Machine-learning estimates, not calculations

{"formula": "diamond cubic Si", "sg": "Fd-3m, no. 227", "case": "iron interstitial next to a nitrogen interstitial", "xc": "estimated HSE", "E_bind for neutral defects (positive means attraction) [eV]": 1.46}
{"formula": "wurtzite AlN", "sg": "P63mc", "case": "Re on Al's site next to Ti on Al's site", "xc": "ML-HSE", "E_bind for Fermi energy at mid-gap (positive means attraction) [eV]": -0.15}
{"formula": "wurtzite GaN", "sg": "P6₃mc, no. 186", "case": "zirconium at the gallium position next to the gallium self-interstitial", "xc": "ML-HSE", "E_bind for neutral defects (positive means attraction) [eV]": 0.74}
{"formula": "monoclinic Ga₂O₃", "case": "yttrium at the gallium position next to a nitrogen interstitial", "xc": "ML-HSE", "E_bind for Fermi level at the host's own trapped hole's level (positive means attraction) [eV]": -0.03}
{"formula": "ferroelectric orthorhombic HfO₂", "case": "arsenic at the oxygen position next to zirconium at the hafnium position", "xc": "surrogate HSE", "E_bind for neutral defects (positive means attraction) [eV]": 0.06}
{"formula": "4H-SiC", "sg": "P6₃mc, no. 186", "case": "germanium at the silicon position next to nickel at the silicon position", "xc": "ML-predicted HSE", "E_bind for Fermi energy at the valence band edge (positive means attraction) [eV]": -0.07}
{"formula": "diamond (C)", "case": "substitutional phosphorus dopant next to a fluorine interstitial", "xc": "surrogate HSE", "E_bind for P_{C}⁺ + Fᵢ⁻ → (P_{C}-Fᵢ)⁰ (positive means attraction) [eV]": 0.97}
{"formula": "beta-Si₃N₄", "sg": "P6₃/m, no. 176", "case": "hydrogen interstitial next to a potassium interstitial", "xc": "ML-estimated HSE", "E_bind for Hᵢ⁻ + Kᵢ⁻ → (Hᵢ-Kᵢ)²⁻ (positive means attraction) [eV]": 0.02}
{"formula": "monoclinic ZrO₂", "case": "copper interstitial next to a fluorine interstitial", "xc": "surrogate HSE", "E_bind for neutral defects (positive means attraction) [eV]": 4.02}
{"formula": "low quartz (SiO₂)", "case": "gallium at the oxygen position next to yttrium at the silicon position", "xc": "surrogate HSE", "E_bind for Ga_{O}⁻ + Y_{Si}⁻ → (Ga_{O}-Y_{Si})²⁻ (positive means attraction) [eV]": -0.74}
{"formula": "alpha-Al₂O₃", "case": "zirconium at the aluminum position next to a fluorine interstitial", "xc": "surrogate HSE", "E_bind for Fermi energy at mid-gap (positive means attraction) [eV]": 1.2}
{"formula": "cubic In₂O₃", "case": "beryllium at the indium position next to the oxygen self-interstitial", "xc": "ML-HSE", "E_bind for Fermi level at the host's own trapped hole's level (positive means attraction) [eV]": 0.87}
{"formula": "zinc-blende InP", "case": "silicon at the phosphorus position next to zinc at the indium position", "xc": "estimated HSE", "E_bind for Fermi energy at the valence band edge (positive means attraction) [eV]": 0.44}
{"formula": "fluorite CaF₂", "case": "tellurium at the fluorine position next to yttrium at the calcium position", "xc": "ML-predicted HSE", "E_bind for Te_{F}⁵⁺ + Y_{Ca}⁺ → (Te_{F}-Y_{Ca})⁶⁺ (positive means attraction) [eV]": -1.51}
{"formula": "InGaZnO₄", "sg": "P2/m, no. 10", "case": "sodium at the zinc position next to a hydrogen interstitial, compositionally ordered alloy", "xc": "ML-estimated HSE", "E_bind for neutral defects (positive means attraction) [eV]": 3.35}
{"formula": "BN", "sg": "F-43m", "case": "Lu on B's site next to interstitial H", "xc": "ML-predicted HSE", "E_bind for neutral defects (positive means attraction) [eV]": 0.75}